At the ML-HSE level, MgNa2SiSe4 (I-4, No. 82) shows an estimated smallest valence-to-conduction band separation at the same k-point of 3.7 eV. At the ML-r²SCAN+rVV10 level, Sn3Zn5Sc4Sb5P3 (I2_12_12_1, No. 24) shows an estimated smallest valence-to-conduction band separation at the same k-point of 0.6 eV.